Approximate values from a learned model for real and hypothetical materials (not first-principles results).

With ML-r²SCAN+rVV10, we obtain for a film of K(110) on TiSi(210) (FeB type) (remark: this method failed a lab check) a work of separation of 0.88 J/m².

With ML-r²SCAN+rVV10, we obtain for Cu(001) on TiN(001) (rock salt structure) (remark: this method failed a lab check) a work of separation of 1.93 J/m².

Calculations on In(101) on N-ended Ti3AlN(111) (antiperovskite structure) with ML-r²SCAN+rVV10 (remark: this method failed a lab check) yield a work of separation of 1.68 J/m².

With ML-r²SCAN+rVV10, we obtain for a film of Cu3Au(111) on MoO3(100) (molybdite type) (remark: this method failed a lab check) a work of separation of 0.79 J/m².

Calculations on a film of Al(111) on MoB2(01−12) (rhombohedral MoB2 type) with ML-r²SCAN+rVV10 (remark: this method failed a lab check) yield a work of separation of 3.09 J/m².

Calculations on a film of CuZn(110) on B-ended TaB2(0001) (aluminium diboride type) with ML-r²SCAN+rVV10 (remark: this method failed a lab check) yield a work of separation of 2.76 J/m².

Calculations on a film of Cu3Au(111) on Sr2TiO4(001) (K2NiF4 type) with ML-r²SCAN+rVV10 (remark: this method failed a lab check) yield a work of separation of 0.93 J/m².

With ML-r²SCAN+rVV10, we obtain for Sn(100) on TaSi2(11−21) (C40 structure) (remark: this method failed a lab check) a work of separation of 1.79 J/m².